According to ML-DFT-r2SCAN, the (001) surface of Sc2FePd4Si2 in I4/mmm has a surface energy of 1.55 J/m2.